Values estimated by a neural network for materials that may not exist (not calculations).

ML-DFT (r2SCAN) gives the interface between largely disordered CaW and HfO2 (remark: a learned potential made the glass; this method failed a lab check) an effective work function of the metal on the dielectric of 3.34 eV.

ML-DFT (r2SCAN) predicts that the interface between crystalline Ta3Ti and HfO2, with 2 interfacial O atoms per nm² (remark: a learned potential made the glass; this method failed a lab check) has an effective work function of the metal on the dielectric of 3.76 eV.

ML-DFT (r2SCAN) predicts that Mo3Ca on amorphous Al2O3 with 2 O/nm² between them (remark: a learned potential made the glass; this method failed a lab check) has an effective work function of the metal on the dielectric of 3.33 eV.

ML-DFT (r2SCAN) predicts that the interface between largely disordered La3Mo and HfO2, with 4.5 interfacial O atoms per nm² (remark: a learned potential made the glass; this method failed a lab check) has an effective work function of the metal on the dielectric of 3.27 eV.